ML-r²SCAN+rVV10 gives C₂₄H₁₈Cu₂Cl₂N₄O₃ (space group C2, no. 5) an energy difference between the first and second conduction bands of 0.04 eV.

ML-r2SCAN meta-GGA predicts that Zr6NbAu (space group I4/mmm) has a real permittivity ε′ at 633 nm of -7.3.

ML-r2SCAN meta-GGA gives Ba7Ge3Te2 (space group Cmmm) a product of resistivity and electron mean free path along the least favourable axis of 446 ×10⁻¹⁶ Ω m².

ML-r2SCAN meta-GGA predicts that Hf2Ni2Al (space group P42/mnm) has a T_lum (film thickness 10 nm) of 21.1 %.